Machine-learning estimates, not calculations

Task: estimate the ML-predicted r²SCAN+rVV10 result for Pm-3m YPt3(100) on Fdd2 Y3Ge5(001).
Answer: interface separation energy 4.5 J/m2

Task: estimate the ML-predicted r²SCAN+rVV10 result for P213 PtAl(100) on P63/m Nb3Te4(10-10).
Answer: interface separation energy 1.5 J/m2